{"compound": "amorphous Al0.96Si0.04O0.608N0.608", "method": "ML-r2SCAN with HSE06's shift", "remark": "a learned potential made the glass; this method failed a lab check", "estimated Tauc gap [eV]": 4.23}
{"compound": "amorphous W37Si31Ni32 oxide", "method": "ML-r2SCAN with HSE06's shift", "remark": "a learned potential made the glass; this method failed a lab check", "estimated Tauc gap [eV]": 4.37}
{"compound": "amorphous 43SiO2-42HfO2-15ZnO (mol%)", "method": "ML-r2SCAN with HSE06's shift", "remark": "a learned potential made the glass; this method failed a lab check", "estimated Tauc gap [eV]": 5.74}
{"compound": "amorphous 46B2O3-54TiO2 (mol%)", "method": "ML-r2SCAN with HSE06's shift", "remark": "a learned potential made the glass; this method failed a lab check", "estimated Tauc gap [eV]": 4.42}
{"compound": "amorphous Si51Al21B17Mg11 oxynitride with 31% N", "method": "ML-r2SCAN with HSE06's shift", "remark": "a learned potential made the glass; this method failed a lab check", "estimated Tauc gap [eV]": 5.45}
{"compound": "amorphous 48.1Al2O3-51.9ZrO2 (mol%)", "method": "ML-r2SCAN with HSE06's shift", "remark": "a learned potential made the glass; this method failed a lab check", "estimated Tauc gap [eV]": 5.47}
{"compound": "amorphous Te6Se94", "method": "ML-r2SCAN with HSE06's shift", "remark": "a learned potential made the glass; this method failed a lab check", "estimated Tauc gap [eV]": 1.33}
{"compound": "amorphous S93In4K3 oxide", "method": "ML-r2SCAN with HSE06's shift", "remark": "a learned potential made the glass; this method failed a lab check", "estimated Tauc gap [eV]": 5.92}
{"compound": "amorphous Ge22Sn10Te68", "method": "ML-r2SCAN with HSE06's shift", "remark": "a learned potential made the glass; this method failed a lab check", "estimated Tauc gap [eV]": 0.36}
{"compound": "amorphous In28Ge27Te34Se11", "method": "ML-r2SCAN with HSE06's shift", "remark": "a learned potential made the glass; this method failed a lab check", "estimated Tauc gap [eV]": 0.39}
{"compound": "amorphous Si30Te39S31", "method": "ML-r2SCAN with HSE06's shift", "remark": "a learned potential made the glass; this method failed a lab check", "estimated Tauc gap [eV]": 1.39}
{"compound": "amorphous La0.63Si0.25Al0.12O0.746N0.586", "method": "ML-r2SCAN with HSE06's shift", "remark": "a learned potential made the glass; this method failed a lab check", "estimated Tauc gap [eV]": 3.45}
{"compound": "amorphous Ni74Si26 oxide", "method": "ML-r2SCAN with HSE06's shift", "remark": "a learned potential made the glass; this method failed a lab check", "estimated Tauc gap [eV]": 4.39}
{"compound": "amorphous Si63Zr26Y11 oxynitride with 12% N", "method": "ML-r2SCAN with HSE06's shift", "remark": "a learned potential made the glass; this method failed a lab check", "estimated Tauc gap [eV]": 4.77}
{"compound": "amorphous 58.2Ta2O5-23.6Al2O3-18.2PbO (mol%)", "method": "ML-r2SCAN with HSE06's shift", "remark": "a learned potential made the glass; this method failed a lab check", "estimated Tauc gap [eV]": 4.64}
{"compound": "amorphous Ge42S42Te16", "method": "ML-r2SCAN with HSE06's shift", "remark": "a learned potential made the glass; this method failed a lab check", "estimated Tauc gap [eV]": 1.00}
{"compound": "amorphous 46Bi2O3-54ZrO2 (mol%)", "method": "ML-r2SCAN with HSE06's shift", "remark": "a learned potential made the glass; this method failed a lab check", "estimated Tauc gap [eV]": 3.39}
{"compound": "amorphous Si0.64Sr0.2Sn0.16O0.72N0.72", "method": "ML-r2SCAN with HSE06's shift", "remark": "a learned potential made the glass; this method failed a lab check", "estimated Tauc gap [eV]": 3.75}
{"compound": "amorphous As58Te42", "method": "ML-r2SCAN with HSE06's shift", "remark": "a learned potential made the glass; this method failed a lab check", "estimated Tauc gap [eV]": 0.67}
{"compound": "amorphous 90.1SiO2-8.2Nb2O5-1.6B2O3 (mol%)", "method": "ML-r2SCAN with HSE06's shift", "remark": "a learned potential made the glass; this method failed a lab check", "estimated Tauc gap [eV]": 5.12}
{"compound": "amorphous As54In27Te19", "method": "ML-r2SCAN with HSE06's shift", "remark": "a learned potential made the glass; this method failed a lab check", "estimated Tauc gap [eV]": 0.59}
{"compound": "amorphous Zr0.88Y0.07B0.05O0.776N0.776", "method": "ML-r2SCAN with HSE06's shift", "remark": "a learned potential made the glass; this method failed a lab check", "estimated Tauc gap [eV]": 3.01}
{"compound": "amorphous La67Y33 oxide", "method": "ML-r2SCAN with HSE06's shift", "remark": "a learned potential made the glass; this method failed a lab check", "estimated Tauc gap [eV]": 4.97}
{"compound": "amorphous Si0.82Zr0.18O1.106N0.596", "method": "ML-r2SCAN with HSE06's shift", "remark": "a learned potential made the glass; this method failed a lab check", "estimated Tauc gap [eV]": 4.00}